Estimates, from a fitted model

# ML-estimated band-gap energy [eV]; ML-estimated enthalpy of formation from the elements [eV/atom]; ML-estimated rigidity modulus [GPa]
Ge₀.₈Ga₃.₂Cu₂Te₇: 0.89, -0.32, 22.0
CsSn₀.₅₇Ge₀.₄₃Br₃: 1.94, -1.3, 8.1
Ca1 Ge1 Li2 Se4: 2.49, -1.2, 16.8
Pt17S15 (Pm-3m): 1.04, -0.39, 45.0
Na3Sc2Te3PSe3: 1.24, -1.2, 16.4
YbCl2.9Br0.1 (C2/m): 4.00, -2.5, 11.4
Al1.97In0.03PbO4: 4.55, -2.7, 37.1
Mn5Co3S9Cl: 1.19, -0.8, 30.0